crystal, symmetry, system, method, result
YIn3Se6, "P21/m, #11", -, ML-r2SCAN meta-GGA, Debye temperature of the mean phonon frequency 239 K
Sr4N2O, "Cmcm, #63", -, ML-r2SCAN meta-GGA, gap slope with pressure 33 meV/GPa
YMgGa4Pt8, "Ama2, #40", -, ML-r2SCAN meta-GGA, interband ε2 (0.5 eV) 62
Sc2RuGa3, "P63/mmc, #194", -, ML-r2SCAN meta-GGA, cohesive energy with spin-orbit coupling 4.4 eV/atom
HfMgZr3N6, R3m, -, ML-r2SCAN meta-GGA, volume 13 Å³/atom
SrCa6, "R-3, #148", -, ML-r2SCAN meta-GGA, density 1.7 g/cm³
Mg15Hg5S8O12, Pmc21, at 300 K, ML-r2SCAN meta-GGA, lattice thermal conductivity (c) 0.9 W/(m K)
Zn9Bi2Te4S8, "Fmm2, #42", -, ML-r2SCAN + SOC, valence spin splitting 8.1 meV